Approximate values from a learned model for materials that may not exist.

We ran ML-r2SCAN+rVV10 on Ni2HgW2S4BrCl4 in P21/c and found that its formation enthalpy is -0.82 eV per atom.
We ran an ML model of a dielectric-dependent hybrid + spin-orbit coupling on β-Al0.5In0.25Ga1.25O3/β-Al1.25Ga0.75O3 on β-Al0.5In0.25Ga1.25O3(010) (remark: this method failed a lab check) and found that its conduction band step from β-Al0.5In0.25Ga1.25O3 to β-Al1.25Ga0.75O3 is 1.03 eV.
We ran ML-r²SCAN on a dilute P dopant in body-centered cubic niobium and found that its solution energy referenced to the solute's elemental chemical potential is -1.41 eV.
We ran ML-r²SCAN on Mg9Zr2Te8 in R3m and found that its modulus of rigidity is 18.5 GPa.